Throughout this document, values are a machine-learned model's estimates of what the named functional would produce, not calculations or measurements. Some random noise has been added.

When interstitial Ti located at the Ge(001)/Pd boundary (remark: an idealized interface) is treated with ML-r2SCAN, the dopant segregation energy (positive if the dopant prefers the semiconductor interior to every interface site) is -1.9 eV.
For reference, the ML-r2SCAN best-site segregation energy for substitutional B at the plane of contact between Hf2Si (CuAl2 type) and SiGe(001) (remark: an idealized interface) is -0.75 eV.
The segregation energy (negative when the best interface site is more stable than a site inside the semiconductor) that ML-r2SCAN assigns to substitutional Mg on the Ge site at the Os/Ge(111) interface (remark: an idealized interface) is -1.8 eV.
For reference, the ML-r2SCAN dopant segregation energy (best interface site relative to the semiconductor interior, negative if the interface is preferred) for one Na atom in an interstitial position at the interface between Ca2In (relaxed from COD 7222694) and Ge(110) (remark: an idealized interface) is -0.8 eV.
Next is a single N interstitial at the Ge(111) face beneath a layer of PtSi (remark: an idealized interface), where ML-r2SCAN puts the segregation energy (final minus initial energy as the dopant leaves the semiconductor interior for the best interface site) at -1.5 eV.
Using ML-r2SCAN, we find that the dopant segregation energy for an interface between amorphous Y2Zr2O7 and Si3Ge(001) containing an extra Au atom between lattice sites (remark: an idealized interface; a learned potential made the glass) is -1.97 eV.
In ML-r2SCAN, the dopant segregation energy (best interface site relative to the semiconductor interior, negative if the interface is preferred) associated with the Ca5Ge3/Si(110) heterointerface hosting one Ti atom in an interstitial position (remark: an idealized interface) is -0.65 eV.
According to ML-r2SCAN, the interface segregation energy for one Se atom in place of a host Si atom sitting between the Hf2Cu film and the Si(001) surface (remark: an idealized interface) equals -3.0 eV.
In ML-r2SCAN, the segregation energy per dopant atom associated with Hf at an interstitial site at the buried interface of LaGe-covered SiGe(110) (remark: an idealized interface) is about -1.5 eV.
